These calculated values have been blurred a little, so none is exact

Cu2O (Pn-3m), Si interstitial in the 0 charge state, cuprite by approximate r2SCAN (remark: The search reached its limit of time before it had tried every likely hop, so a lower path is likelier than usual; The lowest form's or the saddle's largest moves, in the smaller cell and then in HSE06, add up to over 0.8 Å, so HSE06's value is less sure) => long-range migration barrier (in all three dimensions) 2.81 eV